Machine-learning estimates for possibly hypothetical materials (not simulated directly):

[ML-DFT (PBEsol)] monoclinic As2Fe3P2Te3 (Pm, No. 6): phonon-limited resistivity at 300 K = 65 μΩ cm
[ML-DFT (r2SCAN)] monoclinic BIrSr (C2, No. 5): phonon-limited resistivity at 300 K = 37 μΩ cm
[ML-DFT (PBEsol)] orthorhombic As2Cr2Sr (Pca2_1, No. 29): phonon-limited resistivity at 300 K = 99 μΩ cm
[ML-DFT (r2SCAN)] Ti9V2Fe3W2C15 (P-4m2): phonon-limited resistivity at 300 K = 50 μΩ cm
[ML-DFT (r2SCAN)] Nb4NiC2 (C2/m): phonon-limited resistivity at 300 K = 57 μΩ cm
[ML-DFT (r2SCAN)] orthorhombic Co2In (Pnma, No. 62): phonon-limited resistivity at 300 K = 21 μΩ cm
[ML-DFT (r2SCAN)] hexagonal Cu2GaLu (P6_3/mmc, No. 194): phonon-limited resistivity at 300 K = 20 μΩ cm
[ML-DFT (PBEsol)] CrSb2 (Pnnm): phonon-limited resistivity at 300 K = 61 μΩ cm
[ML-DFT (r2SCAN)] Co14Ge12Rh7 (Cmcm): phonon-limited resistivity at 300 K = 50 μΩ cm
[ML-DFT (r2SCAN)] monoclinic La3Pt3Y (P2, No. 3): phonon-limited resistivity at 300 K = 154 μΩ cm
[ML-DFT (r2SCAN)] tetragonal IrO6V2 (P4_2/mnm, No. 136): phonon-limited resistivity at 300 K = 61 μΩ cm
[ML-PBEsol with spin–orbit coupling] hexagonal Ag15Pd (P-6m2, No. 187): phonon-limited resistivity at 300 K = 2.7 μΩ cm
[ML-DFT (r2SCAN)] triclinic RuZn2 (P-1, No. 2): phonon-limited resistivity at 300 K = 36 μΩ cm
[ML-DFT (PBEsol)] tetragonal C2RhU2 (I4/mmm, No. 139): phonon-limited resistivity at 300 K = 48 μΩ cm
[ML-DFT (r2SCAN)] Nb4GaC3 (P63/mmc): phonon-limited resistivity at 300 K = 37 μΩ cm
[ML-DFT (r2SCAN)] orthorhombic AsHoS (Pnma, No. 62): phonon-limited resistivity at 300 K = 48 μΩ cm
[ML-PBEsol with spin–orbit coupling] cubic Bi4Fe2Pd (Fd-3m, No. 227): phonon-limited resistivity at 300 K = 65 μΩ cm
[ML-DFT (r2SCAN)] ZrRh6Ta5 (P4/mmm): phonon-limited resistivity at 300 K = 24 μΩ cm
[ML-DFT (PBEsol)] hexagonal Ge6NbRu6 (P6/mmm, No. 191): phonon-limited resistivity at 300 K = 65 μΩ cm
[ML-DFT (r2SCAN)] Ta3S2 (I4/mmm): phonon-limited resistivity at 300 K = 26 μΩ cm
[ML-DFT (r2SCAN)] tetragonal Ag4Sr (I4/m, No. 87): phonon-limited resistivity at 300 K = 10 μΩ cm
[ML-PBEsol with spin–orbit coupling] orthorhombic Bi6Pd9S2Se4 (Fmmm, No. 69): phonon-limited resistivity at 300 K = 75 μΩ cm
[ML-DFT (PBEsol)] AlZrN2 (R-3m): phonon-limited resistivity at 300 K = 22 μΩ cm
[ML-DFT (r2SCAN)] orthorhombic CrLa12N9Si2 (Cmcm, No. 63): phonon-limited resistivity at 300 K = 137 μΩ cm